hexagonal cesium cadmium bromide(11-24), from the bulk band edges / ML-r²SCAN+rVV10 / ionization potential: 6.7 eV